crystal & space group & functional & remark & top optical phonon [cm-1] \\
\hline
Ba$_{2}$PuIrO$_{6}$ & #225 & ML-DFT-r2SCAN & without LO-TO splitting & 703 \\
Sr$_{3}$Mn$_{2}$S$_{6}$ & #139 & ML-r2SCAN+rVV10 & without LO-TO splitting & 351 \\
KCd$_{2}$GaTe$_{4}$ & #121 & ML-r2SCAN+rVV10 & without LO-TO splitting & 203 \\
Mg$_{5}$CoNi$_{2}$B$_{2}$ & #99 & ML-DFT-r2SCAN & without LO-TO splitting & 700 \\
CaN$_{2}$Cl$_{2}$O$_{6}$F$_{6}$ & #148 & ML-r2SCAN+rVV10 & without LO-TO splitting & 1420 \\
AuCrSe$_{2}$ & #160 & ML-DFT-r2SCAN & without LO-TO splitting & 293 \\
CsGaS$_{2}$ & #166 & ML-r2SCAN+rVV10 & without LO-TO splitting & 388 \\
CaZr$_{2}$O$_{2}$ & #166 & ML-DFT-r2SCAN & without LO-TO splitting & 468 \\